compound  symmetry  theory  result
BaPtO3 (barium platinate)  P63mc  ML-DFT-r2SCAN  energy separation between the two highest valence bands 0.00 eV
MgC7  Cmmm  ML-DFT-r2SCAN  incompressibility K 130 GPa